Estimated by a model fitted to DFT

ML-r²SCAN+rVV10 run on CuRhO₂(101̄1) with a Ba₃In₂O₆(001) overlayer finished: W_sep = 0.83 J/m^2
ML-r²SCAN+rVV10 run on YCuO₂(112̄0) with a SrNb₄O₆(001) overlayer (remark: this method failed a lab check: work of separation) finished: W_sep = 1.64 J/m^2